ML-r²SCAN gives an AcNiZn(001) slab [C2] a work function of 2.60 eV.

ML-r²SCAN predicts that Rb6CdF8 [Fm-3m] has a static dielectric constant of 5.86.

ML-r²SCAN gives an YCu4Zn(10-11) slab [P-6m2] a work function of 3.97 eV.

an ML model of a dielectric-dependent hybrid + SOC predicts that LaInO3/AgNbO3 grown on LaYO3(001) (remark: this method failed a lab check) has a hole barrier from the first layer into the second of -0.65 eV.

ML-r²SCAN predicts that BaCa4Sn2 [P42/mnm] has an estimated band gap of 0.00 eV.

ML-r²SCAN gives a Sc3BiAsP3S12(-111) slab [P-1] an ionization potential of 6.19 eV.

ML-r2SCAN+rVV10 gives CsK2O [P-1] a bulk modulus of 8.3 GPa.

ML-r2SCAN+rVV10 with HSE06 band edges gives BeSe (110) [F-43m] contacted by PrMg (100) [Pm-3m] (remark: this method failed a lab check; 4f levels left out) an electron barrier of 0.96 eV.

ML-r²SCAN predicts that Hf9TlTe8S4 [P21/m] has a formation energy of -1.15 eV/atom.

ML-r2SCAN+rVV10 gives amorphous Sb34S28Se38 (remark: a learned potential made the glass) a Young's modulus of 19.6 GPa.

ML-r2SCAN with HSE06 band edges gives Sc3CoC4 on Ge(001) (remark: this method failed a lab check) an electron barrier of 0.36 eV.

ML-r²SCAN predicts that the (104) surface of Sc3Rh2Al [P4/mmm] has a surface energy of 1.56 J/m2.

ML-r2SCAN+rVV10 with HSE06 band edges predicts that F-43m ZnS(110) on P-4m2 AlInAs2(112) [zincblende (110)] has a valence offset (film less substrate) of -1.44 eV.

ML-r2SCAN+U gives ZnAl2(CrO4)3 [R-3c] an electron effective mass of 10.2 m_e.

ML-r2SCAN with HSE06 band edges gives PtSi on c-BN(110) (remark: this method failed a lab check) an electron barrier of 2.72 eV.

ML-r2SCAN+rVV10 gives monolayer SnSe contacted by Pt (100) a unrelaxed work of separation of 2.66 J/m².

ML-r2SCAN+rVV10 gives amorphous K54Ge22Sr13P11 oxide (remark: a learned potential made the glass) a density of 3.45 g/cm³.

ML-r2SCAN+rVV10 gives monolayer MoS2 contacted by ZrSiTe a unrelaxed work of separation of 0.29 J/m².

ML-r²SCAN predicts that CaMn6Ag7Ge2Au24 [Cmmm] has a plasma frequency of 4.26 eV.

ML-HSE gives CsKTlIn3O6 [C2] an estimated band gap of 3.34 eV.

ML-r2SCANh gives LaHf2NiMoN6 [R3c] (remark: without LO-TO splitting) a highest zone-center phonon of 803 cm-1.

ML-HSE predicts that SrCa2Y6O12 [P-6] has an estimated band gap of 4.62 eV.

ML-r2SCAN+rVV10 gives Ir(001) on Li3PO4(110) (lithiophosphate structure) (remark: this method failed a lab check) a work of separation of 0.75 J/m².

ML-r2SCAN+rVV10 gives Rb2CdGeSe4 [Pca21] (temperature: 300) a mean lattice thermal conductivity with one isotope of each element at 300 K by the Boltzmann equation in r2SCAN of 0.43 W/(m K).